Estimates, from a fitted model

The room-temperature ML-estimated electronic dielectric constant of Br1 F1 comes to 3.9.

Here, Ti1.4Ga0.6O3 has an ML-estimated dielectric constant ε_∞ of 7.0.

Take the ML-estimated high-frequency dielectric constant of As4 Er3 Rb3 S16 to be 4.66.

> what's the room-temperature ML-estimated ion-clamped dielectric constant of BiBr0.22Cl0.78O?
5.8